Surrogate-model predictions

Crystal, System, Theory, Migration barrier [eV]
cuprite copper(I) oxide, "Pt hopping between interstitial positions, q=0", estimated DFT (r2SCAN), 0.85